Surrogate-model predictions

compound, space group, system, functional, result
low quartz (silica), -, hydrogen interstitial complexed with gallium replacing silicon (H(i)–Ga(Si)), estimated hybrid DFT (HSE06), pairing energy (energy released on pairing) for neutral pair from neutral constituents 6 eV
zinc-blende aluminum arsenide, F-43m, sulfur replacing arsenic complexed with nickel replacing aluminum (S(As)–Ni(Al)), ML-hybrid DFT (HSE06), pairing energy (energy released on pairing) for neutral pair from neutral constituents 2.2 eV
beta-silicon nitride, P63/m, oxygen interstitial complexed with lutetium replacing silicon (O(i)–Lu(Si)), ML-estimated hybrid DFT (HSE06), pairing energy (energy released on pairing) for (Lu(Si)-O(i))⁺¹ from Lu(Si)⁺¹ + O(i)⁰ 1.37 eV
α-quartz germania, P3121, titanium replacing germanium complexed with titanium replacing germanium (Ti(Ge)–Ti(Ge)), estimated hybrid DFT (HSE06), pairing energy (energy released on pairing) for Fermi level at the host's own trapped hole's level 0.18 eV
bixbyite scandia, -, scandium interstitial complexed with rhenium replacing scandium (Sc(i)–Re(Sc)), ML-estimated hybrid DFT (HSE06), pairing energy (energy released on pairing) for (Re(Sc)-Sc(i))⁻² from Re(Sc)⁻² + Sc(i)⁰ 2.68 eV
polar orthorhombic hafnia, Pca21, hafnium interstitial complexed with boron replacing hafnium (Hf(i)–B(Hf)), ML-estimated hybrid DFT (HSE06), pairing energy (energy released on pairing) for (B(Hf)-Hf(i))⁻³ from B(Hf)⁻¹ + Hf(i)⁻² 2.13 eV
tetragonal SrTiO3, I4/mcm, Sb on Sr's site next to Zn on Ti's site, ML-hybrid DFT (HSE06), pairing energy (energy released on pairing) for (Sb(Sr)-Zn(Ti))⁺³ from Sb(Sr)⁺³ + Zn(Ti)⁰ 0.37 eV
zinc-blende gallium arsenide, F-43m, vanadium interstitial complexed with tellurium replacing arsenic, ML-estimated hybrid DFT (HSE06), pairing energy (energy released on pairing) for neutral pair from neutral constituents 0.23 eV